Within ML-r²SCAN+rVV10, a (111)-oriented surface of potassium bismuth sulfide (KBiS$_2$) (space group C2/c, #15) is found to have an E$_{surf}$ of 0.33 J/m².
Within ML-r2SCAN, a (100)-oriented surface of indium tin selenide (In$_2$SnSe$_3$) (space group P2$_1$/m, #11) is found to have an E$_{surf}$ of 0.12 J/m².
Within ML-r²SCAN+rVV10, the (111) surface of Li2Ga2TeS3 (space group C2) is found to have an E$_{surf}$ of 0.62 J/m².
A (10$\bar{1}$1)-oriented surface of PaFe$_4$Ni$_2$Pt$_4$ intermetallic (space group P$\bar{6}$2m, #189) was studied in ML-r2SCAN, where its E$_{surf}$ equals 1.93 J/m².
The (20-21) surface of YAl3 (space group P63/mmc) was studied in ML-r2SCAN, where its E$_{surf}$ equals 1.27 J/m².
A (110)-oriented surface of MnCo$_2$In$_4$ intermetallic (space group P4/mmm, #123) was studied in ML-r2SCAN, where its E$_{surf}$ equals 1.10 J/m².
Within ML-r2SCAN, Ag$_2$HgSiSeS$_3$(001) (space group Cm, #8) is found to have an E$_{surf}$ of 0.28 J/m².
A (010)-oriented surface of erbium gold oxide (ErAuO$_3$) (space group Pbcm, #57) was studied in ML-r2SCAN, where its E$_{surf}$ equals 0.98 J/m².